Estimates from a network trained on simulations for possibly hypothetical materials

ML-hybrid DFT (HSE06) run on nickel(II) iodide (NiI₂) in R3̄m finished: clamped-ion dielectric permittivity ε(∞) = 5.47
ML-DFT (r2SCAN) run on Hf₃SnO₈(1̄12) slab in P1̄ finished: ionization potential = 6.91 eV
ML-DFT (r2SCAN) run on Zr₃Ga₃Al in Cmcm, neutral V(Ga), under gallium-rich conditions finished: E_f = 2.37 eV
ML-r2SCAN+rVV10 run on C₅H₁₂BrN₃O₂ in P2₁ finished: predicted band-gap energy = 4.72 eV
ML-DFT (r2SCAN) run on SmNiB4 in Pbam (remark: 4f levels left out) finished: predicted band-gap energy = 0.00 eV
ML-DFT (r2SCAN) run on CaLuHf2N4 in R-3m finished: shear modulus μ = 160 GPa
ML-r2SCAN+rVV10 run on C₅H₁₈Al₉N in P1̄ finished: CBM effective mass = 1.45 m_0
ML-DFT (r2SCAN) run on crystalline W₃TaC₄/amorphous Al₂O₃ gate stack (remark: a learned potential made the glass; this method failed a lab check) finished: Φm,eff = 4.03 eV
ML-hybrid DFT (HSE06) run on Li5Ac2Bi3Br4O11 in R-3c finished: predicted band-gap energy = 2.92 eV
ML-r2SCAN+rVV10 with HSE06 band edges run on hexagonal Zr₅Ge₃(0001)/rhombohedral KYS₂(101̄1) stack (remark: this method failed a lab check) finished: n-type SBH = 0.28 eV
ML-r2SCAN+rVV10 run on 1L PdSe₂ supported on Ir(110) finished: unrelaxed work of adhesion = 3.27 J/m^2
ML-r2SCAN+rVV10 with HSE06 band edges run on Pnnm RuSb2(110) on P-3m1 La2O3(0001) finished: ΔEv (RuSb₂ relative to La₂O₃) = 2.14 eV
ML-DFT (r2SCAN) run on Ba₂HfReN₅(023̄) slab in P1̄ finished: γ_surf = 0.79 J/m^2
ML-DFT (r2SCAN) run on Pd in Al at 500 K finished: free energy of grain boundary segregation = -0.38 eV
ML-DFT (r2SCAN) run on bismuth(III) sulfate (Bi₂(SO₄)₃) in R3̄ (remark: without LO-TO splitting) finished: top zone-centre optical mode = 1248 cm⁻¹
ML-DFT (r2SCAN) run on Sc7WCo8O28 in P1 finished: shear modulus μ = 84 GPa